Approximate values: calculated results with some random noise added.

Our approximate r²SCAN estimate of the activation energy of diffusion for the tungsten–vacancy pair moving on the molybdenum sublattice in Mo (Im-3m, no. 229, bcc) is about 4.68 eV.
Approximate HSE06 | a carbon dopant on an oxygen site next to a gallium dopant on an aluminum site in corundum (Al2O3) (remark: C_O–Ga_Al(+4) may not be converged) | metastable transition level below conduction band (+5/+4) | 8.08 eV
With the approximate HSE06 functional, the binding energy (positive if they attract) (between neutral defects) for a lithium dopant on a gallium site next to an oxygen dopant on a nitrogen site in wurtzite GaN (P63mc, no. 186) works out to 3.56 eV.
Applied to Mg substituting for Ga at the InAs/GaSb(001) heterointerface (incorporated dose: 1.33x10^14 at/cm2), approximate r²SCAN gives the segregation energy (from the interior of GaSb) as about -0.07 eV.
For the B-doped a-Ti0.50Si0.50/Si contact (sample 6, dopant on Si site 3 in plane 4, with 4 Si neighbors), the shift of the electron barrier expected from approximate r2SCAN (VASP, relaxed) is about 0.79 eV.
For the top of the highest hop in which the guest moves for Y migration by the vacancy mechanism in SnO2 (P42/mnm, rutile, on Sn's site, paired with a vacancy of Sn, charge -5) (remark: r2SCAN's barrier changed by -0.40 eV from the smaller supercell to the larger, so it may not be converged in the cell's size; The guest and the vacancy have formal charges of one sign, so they may repel, and be kept together only by the definition), the approximate HSE06 value is 2.14 eV.
[approximate dielectric-dependent hybrid+SOC] The hole barrier from the first layer into the second for the junction between Ba0.5Pb0.5ZrO3 and LaScO3 (substrate: LaScO3(001)) is about 0.4 eV.
The approximate dielectric-dependent hybrid+SOC electron barrier from the first layer into the second for the junction between La0.5Bi0.5InO3 and Ba0.5Pb0.5ZrO3 (substrate: Ba0.5Pb0.5ZrO3(001)) (remark: this method failed a lab check: barrier for electrons) is 0.1 eV.
In this work, the unrelaxed work of separation for largely disordered Cr3Y on amorphous HfO2, with 2 O/nm² at the interface (remark: a learned potential made the glass) at the approximate r²SCAN level is 3.94 J/m².
The short answer is that the approximate r2SCAN+rVV10 with HSE06 band edges conduction offset (film less substrate) for the Ag3PO4(110)/InAs(110) interface is about 0.47 eV.
The approximate HSE06 data give the migration barrier (in all three dimensions) for migration of the silver interstitial in C1 Si1 (F-43m, no. 216, 3C, charge state +1) as 0.81 eV.
If you need the segregation energy from the bulk for Ga for Si in plane 2 (site 2, with 4 Si as neighbours) at a contact of amorphous Ti0.33Si0.67 on Si, sample 4, approximate r2SCAN (VASP, unrelaxed, k points: 4) gives -0.61 eV.
When a fluorine dopant on an oxygen site next to a magnesium dopant on an aluminum site in alpha-Al2O3 (R-3c, no. 167) is treated with approximate HSE06, the binding energy (positive if they attract) (between neutral defects) is 8.1 eV.
At the approximate r2SCAN+rVV10 level, the work of separation for P4/nmm SmSF(001) on Pm-3m KMgF3(100) is about 0.53 J/m².
